Rough figures, taken from calculations and perturbed at random

## bixbyite In2O3, Mn interstitial with charge +2, unpaired electrons: 5
approximate r2SCAN results
energy barrier for diffusion (excluding formation) (in all three dimensions): 0.89 eV

## HfZrO4 (Pc), Y in place of one Zr atom beside Y replacing a Hf atom, an ordered alloy
approximate HSE06 results
remark: the host may rearrange around Y_Hf–Y_Zr(+1)
CBM-referenced depth of ε(+1/0): 5.45 eV

## Y3Al5O12 (Ia-3d), Ni interstitial [+2], garnet, unpaired electrons: 2
approximate r2SCAN results
migration enthalpy (in all three dimensions): 0.49 eV

## β-Si3N4, Mg occupying one Si site with the P-on-Si substitution as its nearest neighbour
approximate HSE06 results
complex binding energy for total charge 0: 1.15 eV

## monoclinic ZrO2, vacancy on the O sublattice with the H_i defect as its nearest neighbour
approximate HSE06 results
remark: the atom fills the vacancy
binding energy of the pair in charge state +1: 2.86 eV

## α-Al2O3, Ca_Al substitution next to Ti substituting for Al
approximate HSE06 results
energy gain upon Ca_Al(+1) + Ti_Al(+1) → Ca_Al–Ti_Al(+2): -0.29 eV

## SnO2 (P42/mnm), Si atom at an interstitial site, q = +4, rutile
approximate HSE06 results
remark: In r2SCAN a form with the displaced host atom further from the guest, or the host further rearranged, lies up to 0.2 eV below the lowest compact form
migration barrier (along [0 0 1]): 0.01 eV

## wurtzite AlN, nearest-neighbor pair of S on the N site and B in place of one Al atom
approximate HSE06 results
ε(+1/-1) referenced to the valence band edge: 4.61 eV

## zinc-blende GaSb, Si on Sb's site next to a vacancy of Sb
approximate HSE06 results
remark: Si_Sb–v_Sb can rearrange into a lower defect; v_Sb can rearrange into a lower defect
complex binding energy, Si_Sb(-1) + v_Sb(+1) + 2 h⁺ → Si_Sb–v_Sb(+2): 0.68 eV

## HfO2 (Pca21), substitutional C on the O sublattice paired with a F atom occupying an O site
approximate HSE06 results
remark: the host may rearrange around C_O–F_O(+5); C_O–F_O(+5) may not be converged
transition level below conduction band (+5/+4): 3.58 eV

## GaN (P63mc), +1 state of the Na interstitial, wurtzite
approximate r2SCAN results
migration energy (along [0 0 1]): 2.41 eV

## ZrN (Fm-3m), cobalt migration by the vacancy mechanism, rock-salt, on Zr's site, paired with a vacancy of Zr
approximate r2SCAN results
remark: The lowest form has the vacancy as far from the guest as the definition allows, so they may repel, and be kept together only by the definition
energy barrier for diffusion (excluding formation) (in all three dimensions): 2.91 eV

## TiO2 (P42/mnm), C migration by the vacancy mechanism, rutile, on O's site, paired with a vacancy of O, charge 0
approximate HSE06 results
remark: The test that the top is a first-order saddle didn't settle
migration barrier (in all three dimensions): 1.73 eV

## bixbyite Sc2O3, As in interstitial configuration in the +5 charge state
approximate HSE06 results
remark: r2SCAN's barrier changed by -0.57 eV from the smaller supercell to the larger, so it may not be converged in the cell's size
rate-limiting migration barrier (in all three dimensions): 1.81 eV

## rhombohedral perovskite LaAlO3, complex of a Ca_La substitution and a hydrogen atom at an interstitial site
approximate HSE06 results
location of ε(+1/0) above the valence band edge: 0.28 eV

## tetragonal SrTiO3, nearest-neighbor pair of Na in place of one Sr atom and Al at a Ti site
approximate HSE06 results
remark: sensitive to the host's soft mode; the perfect host can distort, which the reference lacks; the host may rearrange around Al_Ti–Na_Sr(0)
transition level for 0/-2 relative to the VBM: 0.62 eV

## SiGe, ordered as zinc blende (the real alloy is random), substitutional B on the Ge site and the Si vacancy side by side
approximate HSE06 results
remark: at or just beyond a band edge in HSE06
transition level above valence band (-2/-3): 0.9 eV

## 4H-silicon carbide (P6_3mc, #186), Si-on-C antisite paired with a vanadium-on-Si substitution
approximate HSE06 results
binding energy (neutral defects, energy released on pairing): 0.14 eV

## zinc-blende ZnS, interstitial As atoms, q = -1
approximate r2SCAN results
migration barrier (in all three dimensions): 0.98 eV

## bulk 2H-WS2, Be atom at an interstitial site, q = +2
approximate HSE06 results
migration barrier (within the (0 0 1) plane): 1.06 eV

## 2H-WSe2 (P63/mmc), O on Se's site next to a vacancy of W
approximate HSE06 results
ε(-2/-3) referenced to the valence band edge: 1.16 eV

## Ge (Fd-3m), vanadium migration by the interstitial mechanism, diamond-cubic, charge +1, unpaired electrons: 4
approximate HSE results
migration barrier (in all three dimensions): 1.01 eV

## Ga2O3 (C2/m), S migration by the interstitial mechanism, β-phase, charge 0
approximate r2SCAN results
migration enthalpy (along [0 1 0]): 0.63 eV

## litharge-type SnO, Na_int in charge state +1
approximate r2SCAN results
energy barrier for diffusion (excluding formation) (within the (0 0 1) plane): 0.24 eV